These calculated values have been blurred a little, so none is exact.

The approximate HSE result for the association energy (neutral pair from neutral constituents, energy cost of separating the pair) of F on O's site next to Zn on Al's site in alpha-Al2O3 (R-3c) is about 7.3 eV.
[approximate HSE06+SOC] The ΔEc (second layer relative to the first layer) for the In₀.₃₇₅Al₀.₆₂₅As₀.₁₈₇₅P₀.₈₁₂₅/Al₀.₃₇₅Ga₀.₆₂₅As heterojunction, coherently strained to (001)-oriented GaAs is about 0.14 eV.
System: Ag on Si's site next to interstitial H in diamond cubic Si (Fd-3m) (remark: at or just beyond a band edge in HSE06); functional: approximate r²SCAN; double acceptor level (-/2-) above Ev: about 0.9 eV.
We consider As substituting for Ge or Si at the Si₀.₅Ge₀.₅/Si(001) heterointerface (1.69×10¹⁴ per cm²) (remark: the alloy is an ordered stand-in), for which the approximate r²SCAN interface segregation energy E_seg with respect to bulk Si is 0.03 eV.
According to approximate r²SCAN+rVV10 with HSE06 band edges, the ΔEc (film relative to the substrate) for hexagonal Si₃N₄(112̄0) grown on tetragonal CdGeAs₂(101) equals 4.21 eV.
Approximate r²SCAN | thallium occupying the silicon site at the interface of GaP grown on (001)-oriented silicon (1.69×10¹⁴ per cm²) | substitutional impurity energy in the bulk of the silicon, referenced to the principal interfacial site | about 0.66 eV
The association energy (Se_{P} (q = +1) + Hᵢ (q = -1) → (Se_{P}-Hᵢ) (q = 0), energy cost of separating the pair) for a Se–H defect pair (Se_{P}–Hᵢ) in zinc-blende InP (F4̄3m), according to approximate HSE, is 0.11 eV.
The approximate HSE value of the interface segregation energy E_seg with respect to bulk Si for Be substituting for Ge or Si at the Si₀.₅Ge₀.₅/Si(110) heterointerface (1.19×10¹⁴ per cm²) (remark: the alloy is an ordered stand-in) is about -0.62 eV.
Density functional theory with approximate r²SCAN puts the dopant energy at the interface relative to that in bulk In₀.₅Ga₀.₅As for an interfacial B impurity occupying the Al, Ga or In site in the In₀.₅Al₀.₅As-on-In₀.₅Ga₀.₅As(001) heterostructure (1.44×10¹⁴ per cm²) at about -0.02 eV.
The table lists the approximate r²SCAN (VASP, relaxed) change in electron barrier height (ΔΦB,n) for Sb substituting for Ge in plane 3 (site 4, 2 Ge and 2 Si neighbors) at the a-Ti₀.₅₀(Si,Ge)0.50/Si₀.₅Ge₀.₅ interface, sample 3 as -0.44 eV.
For a Σ5(310) grain boundary in W with B in hole 1, approximate r²SCAN gives the segregation energy per point defect as -4.75 eV.
